A fitted model's guesses for possibly hypothetical materials

[ML-r2SCAN and r2SCAN+rVV10] CsCuTe4 [P213]: ion-clamped dielectric constant = 11
[ML-HSE] NiPdF4 [I41/a]: ion-clamped dielectric constant = 3.0
[ML-r²SCAN] pyrochlore Sm2Hf2O7: ion-clamped dielectric constant = 4.3
[ML-HSE] CdTcF6 [R-3]: ion-clamped dielectric constant = 2.4